Estimated by a model fitted to DFT

| crystal | functional | remark | result |
|---|---|---|---|
| cubic Nb(110)/orthorhombic ScGe2(010) | surrogate r2SCAN+rVV10 | - | ideal work of separation (W_sep) 4.4 J/m2 |
| cubic Ni(111)/hexagonal Mg(0001) | surrogate r2SCAN+rVV10 | - | ideal work of separation (W_sep) 3 J/m2 |
| cubic Ti2C(111)/orthorhombic Pb3O4(110) | surrogate r2SCAN+rVV10 | this method failed a lab check: work of separation | ideal work of separation (W_sep) 5.4 J/m2 |
| Pnma Co2Si(001) on P42/mnm ZnF2(100) | surrogate r2SCAN+rVV10 | this method failed a lab check: work of separation | ideal work of separation (W_sep) 0.8 J/m2 |
| orthorhombic ZrSi(010)/cubic YB12(111) | surrogate r2SCAN+rVV10 | - | ideal work of separation (W_sep) 4 J/m2 |
| hexagonal MoS2(0001)/cubic K2Te(111) | surrogate r2SCAN+rVV10 | - | ideal work of separation (W_sep) 0.3 J/m2 |
| rhombohedral Al4C3(0001)/cubic SrTe(100) | surrogate r2SCAN+rVV10 | - | ideal work of separation (W_sep) 0.5 J/m2 |
| hexagonal Mg(0001)/cubic InSb(111)B | surrogate r2SCAN+rVV10 | this method failed a lab check: work of separation | ideal work of separation (W_sep) 1 J/m2 |
| interface between Ag(111) and ZrC(110) (rock salt structure) | surrogate r2SCAN+rVV10 | this method has passed no lab check, and failed one on pairs that react | separation work 2.6 J/m2 |
| rhombohedral Ca2Pt3O8(0001)/6H SiC(0001)A | surrogate r2SCAN+rVV10 | - | ideal work of separation (W_sep) 3.5 J/m2 |
| Fm-3m Th(111) on Fm-3m Ni(100) | surrogate r2SCAN+rVV10 | - | ideal work of separation (W_sep) 4.2 J/m2 |
| Fm-3m VH2(110) on P63/mmc Al5C3N(0001) | surrogate r2SCAN+rVV10 | this method failed a lab check: work of separation | ideal work of separation (W_sep) 2 J/m2 |